Estimated by a model fitted to DFT

| Formula | Symmetry | Case | Theory | Result |
|---|---|---|---|---|
| HfO2 | Pca21 | Se migration by the interstitial mechanism, polar orthorhombic, charge -2 | ML-r2SCAN | migration enthalpy 1.22 eV |
| 3C-SiC | - | one Sn atom in place of a host Si atom immediately neighbouring an interstitial N atom | ML-HSE06 | binding energy in the neutral charge state -0.18 eV |